K2Bi2As2S9 (space group P-1) by ML-r2SCAN+rVV10 (remark: without LO-TO splitting) -> highest-frequency Γ mode without LO–TO splitting 429 1/cm
monoclinic TlAg(TeO<sub>4</sub>)<sub>2</sub> (space group C2/m) by ML-HSE (remark: without LO-TO splitting) -> highest-frequency Γ mode without LO–TO splitting 813 1/cm
tetragonal Cs<sub>8</sub>Li<sub>6</sub>U<sub>3</sub>Cu<sub>2</sub>Se<sub>16</sub> (space group P-4) by ML-r²SCAN (remark: without LO-TO splitting) -> highest-frequency Γ mode without LO–TO splitting 365 1/cm
trigonal SrPdTeO<sub>6</sub> (space group P312) by ML-r²SCAN (remark: without LO-TO splitting) -> highest-frequency Γ mode without LO–TO splitting 669 1/cm
AuCuHgGeSe4 (space group I-4) by ML-r2SCAN+rVV10 (remark: without LO-TO splitting) -> highest-frequency Γ mode without LO–TO splitting 259 1/cm
cubic Cs<sub>3</sub>Sb (space group Fm-3m) by ML-r2SCAN+rVV10 (remark: without LO-TO splitting) -> highest-frequency Γ mode without LO–TO splitting 105 1/cm
tetragonal LiGaSnSe<sub>4</sub> (space group I-4) by ML-r2SCAN+rVV10 (remark: without LO-TO splitting) -> highest-frequency Γ mode without LO–TO splitting 330 1/cm
monoclinic Li<sub>2</sub>SbO<sub>3</sub> (space group C2/m) by ML-r²SCAN (remark: without LO-TO splitting) -> highest-frequency Γ mode without LO–TO splitting 638 1/cm
monoclinic BaNi<sub>3</sub>FeO<sub>8</sub> (space group C2/m) by ML-r2SCAN+U (remark: without LO-TO splitting) -> highest-frequency Γ mode without LO–TO splitting 632 1/cm
triclinic ScSiGe<sub>5</sub>Se<sub>6</sub>S (space group P-1) by ML-r2SCAN+rVV10 (remark: without LO-TO splitting) -> highest-frequency Γ mode without LO–TO splitting 428 1/cm
monoclinic C<sub>12</sub>H<sub>24</sub>Br<sub>2</sub>SrSi<sub>6</sub>O<sub>7</sub> (space group C2) by ML-r2SCAN+rVV10 (remark: without LO-TO splitting) -> highest-frequency Γ mode without LO–TO splitting 3419 1/cm
cubic YPtP (space group Im-3m) by ML-r²SCAN (remark: without LO-TO splitting) -> highest-frequency Γ mode without LO–TO splitting 271 1/cm
Sc4Te3S4 (space group R-3m) by ML-r2SCAN+rVV10 (remark: without LO-TO splitting) -> highest-frequency Γ mode without LO–TO splitting 354 1/cm
trigonal K<sub>3</sub>NdSb<sub>2</sub>O<sub>6</sub> (space group P-3m1) by ML-r2SCAN+U (remark: without LO-TO splitting) -> highest-frequency Γ mode without LO–TO splitting 767 1/cm
trigonal YSiBO<sub>5</sub> (space group P3<sub>1</sub>) by ML-r²SCAN (remark: without LO-TO splitting) -> highest-frequency Γ mode without LO–TO splitting 1175 1/cm
hexagonal CsNiCl<sub>3</sub> (space group P6<sub>3</sub>/mmc) by ML-r2SCAN+U+rVV10 (remark: without LO-TO splitting) -> highest-frequency Γ mode without LO–TO splitting 286 1/cm